crystal, symmetry, theory, electron mass (along c) [m_e]
Mo₂O₅F₂, "Cm, monoclinic", ML-r2SCAN+rVV10, 1.00